crystal	symmetry	method	electron effective mass [electron masses]
Li3MnIn3Co2Cl12	P4/m	ML-r2SCAN+U+rVV10	19
Ba2La2CoTe2O12	R-3	ML-r2SCAN+U+rVV10	0.9
AcAs₂H₁₀C₁₀SBr₃	#8	ML-r2SCAN+rVV10	2.2
CrTl₆MgTeBr₉	#166	ML-r2SCAN+rVV10	2.3
zinc manganese tin oxide (Zn₂MnSnO₆)	#74	ML-r2SCAN+U	1.5
Co₃MnLi₂Sr₂O₁₆	#8	ML-r2SCAN+U	16
FeGaAs₂O₈	#12	ML-r2SCAN+U	20
strontium indium zinc nitride (SrIn₂Zn₂N₄)	#12	ML-HSE06 with spin-orbit coupling where it matters, over all directions	0.17